Estimates for ideal, clean interfaces

estimated r²SCAN+rVV10 predicts that a Bi (01-15) [R-3m]/TaAs (103) [I41md] junction has a work of separation of 0.79 J/m2. estimated r²SCAN+rVV10 gives Pm-3m HoHg(100) on P6/mmm SrAg5(10-10) a work of separation of 2.39 J/m2. estimated r²SCAN+rVV10 predicts that a PdGa (100) [P213]/NaRhO2 (10-14) [R-3m] junction (remark: this method failed a lab check: work of separation) has a work of separation of 1.47 J/m2. estimated r²SCAN+rVV10 gives a SrNbO3 (100) [Pnma]/LiF (100) [Fm-3m] junction (remark: this method failed a lab check: work of separation) a work of separation of 0.57 J/m2. estimated r²SCAN+rVV10 gives a DyH2 (111) [Fm-3m]/Cr3Si (111) [Pm-3n] junction a work of separation of 3.1 J/m2. estimated r²SCAN+rVV10 gives Fm-3m Co2MnGa(100) on Fm-3m Ni(111) a work of separation of 4.83 J/m2. estimated r²SCAN+rVV10 predicts that a ThO2 (111) [Fm-3m]/Sr4P2O (001) [I4/mmm] junction has a work of separation of 0.7 J/m2. estimated r²SCAN+rVV10 predicts that I41/amd Sn(101) on C2/m ZnV2O6(10-1) (remark: this method failed a lab check: work of separation) has a work of separation of 0.61 J/m2. estimated r²SCAN+rVV10 predicts that R-3m HgIn(01-12) on Fm-3m Fe3Al(111) has a work of separation of 2.34 J/m2. estimated r²SCAN+rVV10 predicts that a HfO2 (111) [Fm-3m]/La2O3 (01-11) [P-3m1] junction has a work of separation of 1.04 J/m2. estimated r²SCAN+rVV10 gives a Na (111) [Im-3m]/ScPt (111) [Pm-3m] junction a work of separation of 1.48 J/m2. estimated r²SCAN+rVV10 gives a CoAl (110) [Pm-3m]/CsPbBr3 (010) [Pnma] junction (remark: this method failed a lab check: work of separation) a work of separation of 0.88 J/m2. estimated r²SCAN+rVV10 predicts that Cmcm NaAlF4(010) on F-43m GaSb(110) has a work of separation of 0.2 J/m2. estimated r²SCAN+rVV10 predicts that an YPt3 (100) [Pm-3m]/MgGeAs2 (001) [I-42d] junction (remark: this method failed a lab check: work of separation) has a work of separation of 3.25 J/m2. estimated r²SCAN+rVV10 predicts that an IrSi (010) [Pnma]/Cu3Au (110) [Pm-3m] junction has a work of separation of 3.02 J/m2. estimated r²SCAN+rVV10 gives a Pd3Sn (111) [Pm-3m]/Nb2AlC (0001) [P63/mmc] junction a work of separation of 4.24 J/m2. estimated r²SCAN+rVV10 gives R-3m Ba2PCl(01-12) on R-3c Al2O3(0001) a work of separation of 1.46 J/m2. estimated r²SCAN+rVV10 predicts that a LuRh2 (100) [Fd-3m]/Pd (100) [Fm-3m] junction has a work of separation of 4.17 J/m2. estimated r²SCAN+rVV10 gives CuZn(110) on ZrSiO4(101) (zircon structure) (remark: this method failed a lab check: a work of adhesion's change between two substrates) a work of separation of 1.19 J/m2. estimated r²SCAN+rVV10 gives a MoP2 (111) [Cmc21]/AgGaTe2 (101) [I-42d] junction (remark: this method failed a lab check: work of separation) a work of separation of 0.89 J/m2. estimated r²SCAN+rVV10 predicts that a Xe (100) [Fm-3m]/Bi2Se3 (0001) [R-3m] junction has a work of separation of 0.17 J/m2. estimated r²SCAN+rVV10 predicts that P-6m2 ZrTe(11-20) on Pm-3m FeRh(100) has a work of separation of 2.19 J/m2. estimated r²SCAN+rVV10 gives a BAsO4 (100) [I-4]/SiC (100) [F-43m] junction a work of separation of 2.18 J/m2. estimated r²SCAN+rVV10 gives I4/mmm TaNi2(001) on Fd-3m Pd13Te3(100) a work of separation of 4.69 J/m2.